At the ML-PBE0 level, Na3Ca2SbO6 (Fddd) shows a low-frequency dielectric constant of 10.0.
At the ML-DFT (r2SCAN) level, MnGeO4 (P4/m) shows a low-frequency dielectric constant of 12.1.
According to ML-r2SCAN and r2SCAN+rVV10, YAuSe2 (Pmn2_1) has a low-frequency dielectric constant of 17.2.
According to ML-DFT (r2SCAN), NaGaWO5 (C2/c) has a low-frequency dielectric constant of 32.5.
According to ML-r2SCAN+U and HSE06, Ca2Zr6O13 (C2/m) has a low-frequency dielectric constant of 24.5.
According to ML-r2SCAN+U, with HSE06's ε∞, SrMn(SeO3)2 (P-1) has a low-frequency dielectric constant of 8.4.
At the ML-r2SCAN+U and HSE06 level, FeSO4F (Pmn2_1) shows a low-frequency dielectric constant of 9.9.
According to ML-r2SCAN and r2SCAN+rVV10, P2O3 (P21/c) has a low-frequency dielectric constant of 5.37.
At the ML-r2SCAN and r2SCAN+rVV10 level, KTlBr4 (I4_1/a) shows a low-frequency dielectric constant of 7.9.
At the ML-r2SCAN+rVV10 and PBEsol+U level, Rb6In2Hg3Se16 (I-4m2) shows a low-frequency dielectric constant of 11.9.
At the ML-hybrid DFT (HSE06) level, Zr3GeO8 (I-42m) shows a low-frequency dielectric constant of 22.5.
At the ML-r2SCAN+U and HSE06 level, SrCoF5 (C2/c) shows a low-frequency dielectric constant of 6.9.
According to ML-DFT (r2SCAN), Zn2GeS5 (Pc) has a low-frequency dielectric constant of 7.9.
At the ML-DFT (r2SCAN) level, Sc2Ti3O9 (C2/m) shows a low-frequency dielectric constant of 89.
At the ML-r2SCAN and r2SCAN+rVV10 level, CsLuZnTe3 (Cmcm) shows a low-frequency dielectric constant of 11.3.
According to ML-DFT (r2SCAN), Cu3AgP8 (C2) has a low-frequency dielectric constant of 15.9.
At the ML-DFT (r2SCAN) level, AsO(PO4) (Cm) shows a low-frequency dielectric constant of 7.7.
At the ML-r2SCAN+U and HSE06 level, Ti2NaSb3O12 (P2_1) shows a low-frequency dielectric constant of 21.3.
At the ML-DFT (r2SCAN) level, CaGdB3O7 (Cmm2) shows a low-frequency dielectric constant of 12.1.
At the ML-r2SCAN and r2SCAN+rVV10 level, Fr2KTaTe4 (I-42m) shows a low-frequency dielectric constant of 7.3.
At the ML-r2SCAN+U, with HSE06's ε∞ level, manganese monouranate (MnUO4) (Imma) shows a low-frequency dielectric constant of 16.7.
At the ML-hybrid DFT (HSE06) level, Y8Te4SO7 (Pnma) shows a low-frequency dielectric constant of 18.5.
According to ML-r2SCAN and HSE06, Cs2SeOF4 (P1) has a low-frequency dielectric constant of 6.04.
At the ML-r2SCAN and PBEsol+U level, Hg3BeTe4 (I-42m) shows a low-frequency dielectric constant of 21.0.
At the ML-r2SCAN+U and HSE06 level, SrFe2(CO4)2 (P2_1/c) shows a low-frequency dielectric constant of 9.2.
At the ML-r2SCAN+U and HSE06 level, CoNiPtO4 (Imma) shows a low-frequency dielectric constant of 9.4.
At the ML-DFT (r2SCAN) level, Ba3Ti3MoN8 (P21) shows a low-frequency dielectric constant of 22.4.
At the ML-DFT (r2SCAN) level, Sr3Sn2 (P4_32_12) shows a low-frequency dielectric constant of 26.2.
At the ML-r2SCAN and HSE06 level, K3DySb2O6 (P-3m1) shows a low-frequency dielectric constant of 9.0.
According to ML-r2SCAN+U and HSE06, FeNiP2I2O12 (P-1) has a low-frequency dielectric constant of 9.6.
According to ML-r2SCAN+U and HSE06, NiMnO3 (R3c) has a low-frequency dielectric constant of 14.3.
According to ML-r2SCAN and HSE06, gadolinium disilicate (Gd2Si2O7) (P4_12_12) has a low-frequency dielectric constant of 10.8.